At the ML model of a dielectric-dependent hybrid + spin-orbit coupling level, the PbTi₀.₂₅Zr₀.₇₅O₃–lead metastannate heterointerface, coherently strained to (001)-oriented Sr₀.₅Pb₀.₅SnO₃ (remark: this method failed a lab check) shows a barrier height for electrons going from the first layer to the second layer of -0.46 eV.
At the ML model of a dielectric-dependent hybrid + spin-orbit coupling level, the Bi₀.₅Y₀.₅ScO₃–lead metastannate heterointerface, coherently strained to (001)-oriented BaHf₀.₅Sn₀.₅O₃ (remark: this method failed a lab check) shows a barrier height for electrons going from the first layer to the second layer of -1.23 eV.
According to an ML model of a dielectric-dependent hybrid + spin-orbit coupling, the sodium antimonate–Ca₀.₅Pb₀.₅Sn₀.₅Ti₀.₅O₃ heterointerface, coherently strained to (001)-oriented LaAl₀.₇₅Sc₀.₂₅O₃ (remark: this method failed a lab check) has a barrier height for electrons going from the first layer to the second layer of 1.81 eV.
According to an ML model of a dielectric-dependent hybrid + spin-orbit coupling, the lanthanum yttrium oxide–LaSc₀.₅Ga₀.₅O₃ heterointerface, coherently strained to (001)-oriented Ba₀.₅Ca₀.₅ZrO₃ (remark: this method failed a lab check) has a barrier height for electrons going from the first layer to the second layer of -0.48 eV.
According to an ML model of a dielectric-dependent hybrid + spin-orbit coupling, the Na₀.₅K₀.₅TaO₃–KSb₀.₇₅Ta₀.₂₅O₃ heterointerface, coherently strained to (001)-oriented SrTiO₃ (remark: this method failed a lab check) has a barrier height for electrons going from the first layer to the second layer of -0.82 eV.
According to an ML model of a dielectric-dependent hybrid + spin-orbit coupling, the AgNb₀.₂₅Ta₀.₇₅O₃–KNb₀.₇₅Ta₀.₂₅O₃ heterointerface, coherently strained to (001)-oriented SrTi₀.₇₅Ge₀.₂₅O₃ (remark: this method failed a lab check) has a barrier height for electrons going from the first layer to the second layer of -0.47 eV.
At the ML model of a dielectric-dependent hybrid + spin-orbit coupling level, the NaNb₀.₅Ta₀.₅O₃–BiGaO₃ heterointerface, coherently strained to (001)-oriented KNb₀.₇₅Sb₀.₂₅O₃ (remark: this method failed a lab check) shows a barrier height for electrons going from the first layer to the second layer of 0.41 eV.
At the ML model of a dielectric-dependent hybrid + spin-orbit coupling level, β-In0.25Ga1.75O3/β-AlIn0.5Ga0.5O3 on β-Al0.5Ga1.5O3(001) (remark: this method failed a lab check) shows a barrier height for electrons going from the first layer to the second layer of 0.27 eV.
According to an ML model of a dielectric-dependent hybrid + spin-orbit coupling, PbZr0.25Ti0.75O3/KTa0.25Nb0.75O3 on SrZr0.5Hf0.5O3(001) (remark: this method failed a lab check) has a barrier height for electrons going from the first layer to the second layer of -0.27 eV.
At the ML model of a dielectric-dependent hybrid + spin-orbit coupling level, PbSnO3/AgSbO3 on SrTiO3(001) (remark: this method failed a lab check) shows a barrier height for electrons going from the first layer to the second layer of -2.17 eV.
At the ML model of a dielectric-dependent hybrid + spin-orbit coupling level, the silver niobate–SrTi₀.₇₅Sn₀.₂₅O₃ heterointerface, coherently strained to (001)-oriented Ba₀.₅Pb₀.₅Zr₀.₅Ti₀.₅O₃ (remark: this method failed a lab check) shows a barrier height for electrons going from the first layer to the second layer of 0.66 eV.
At the ML model of a dielectric-dependent hybrid + spin-orbit coupling level, the β-In₀.₅Al₁.₅O₃–β-Ga₀.₇₅Al₁.₂₅O₃ heterointerface, coherently strained to (010)-oriented β-Ga₂O₃ (remark: this method failed a lab check) shows a barrier height for electrons going from the first layer to the second layer of 0.49 eV.
According to an ML model of a dielectric-dependent hybrid + spin-orbit coupling, the potassium niobate–Bi₀.₅Y₀.₅ScO₃ heterointerface, coherently strained to (001)-oriented GdScO₃ (remark: this method failed a lab check) has a barrier height for electrons going from the first layer to the second layer of 2.12 eV.
According to an ML model of a dielectric-dependent hybrid + spin-orbit coupling, Ba0.5Sr0.5Zr0.25Sn0.75O3/LaScO3 on BiLuO3(001) (remark: this method failed a lab check) has a barrier height for electrons going from the first layer to the second layer of 1.76 eV.
At the ML model of a dielectric-dependent hybrid + spin-orbit coupling level, the β-Al₁.₅In₀.₂₅Ga₀.₂₅O₃–β-Ga₁.₂₅Al₀.₇₅O₃ heterointerface, coherently strained to (010)-oriented β-Al₁.₂₅In₀.₅Ga₀.₂₅O₃ (remark: this method failed a lab check) shows a barrier height for electrons going from the first layer to the second layer of -0.19 eV.
According to an ML model of a dielectric-dependent hybrid + spin-orbit coupling, Ca0.5Pb0.5Zr0.25Ti0.75O3/Ba0.5Ca0.5Sn0.75Ti0.25O3 on Sr0.5Pb0.5SnO3(001) (remark: this method failed a lab check) has a barrier height for electrons going from the first layer to the second layer of 0.75 eV.